# Learned estimates of DFT results for real and hypothetical materials (not calculations)

formula; symmetry; theory; crystal binding energy relative to isolated atoms [eV per atom]
NaOH·H2O; C2/m; ML-r²SCAN+rVV10; 3.6
CsIr2O4; Pmmn; ML-r²SCAN; 4.8
HfO24Sn11; Pmmm; ML-r²SCAN; 5.1
NiTa15; Pm-3m; ML-r²SCAN; 7.7
C15H14FN2O3Pb; Pc; ML-r²SCAN+rVV10; 5.0
Al2GeNi2; P3m1; ML-r²SCAN; 4.6
C14H14IN; P-1; ML-r²SCAN+rVV10; 5.0
SrCaMg2Ge2; Pm; ML-r²SCAN; 3.1
Sm16NiAs16Si15; R3; ML-r²SCAN; 4.9
P3Au4; R-3; ML-r²SCAN; 3.4
Co5CrFe5RbS7; P21/m; ML-r²SCAN; 4.3
Be12Mg3Se16Zn; I-42m; ML-r²SCAN+rVV10; 4.0